- Ag3Al5Cd2In3Sr3 (C2/m): ML-r²SCAN intraband plasma frequency 4.16 eV
- Ni2Pd3Si (Fd-3m): ML-r²SCAN intraband plasma frequency 3.21 eV
- Au6Ca8La (R-3): ML-r²SCAN intraband plasma frequency 2.33 eV
- Rh5W (Cmmm): ML-r²SCAN intraband plasma frequency 5.39 eV
- Ir4Pd9Sc12Sn3Sr4 (P1): ML-r²SCAN intraband plasma frequency 1.90 eV
- CaGaNi (P213): ML-r²SCAN intraband plasma frequency 3.62 eV
- Al2Ge4Pt2Y3 (Immm): ML-r²SCAN intraband plasma frequency 3.08 eV
- Mg7Pd3 (C2/m): ML-r²SCAN intraband plasma frequency 6.34 eV
- Ca3Ni4Ga7 (C2/m): ML-r²SCAN intraband plasma frequency 3.74 eV
- GaSiSr4 (C2/c): ML-r²SCAN intraband plasma frequency 1.83 eV
- Ga7PtZn2 (P-4m2): ML-r²SCAN intraband plasma frequency 6.24 eV
- Fe2Ni3Zn (P4/mmm): ML-r²SCAN intraband plasma frequency 6.25 eV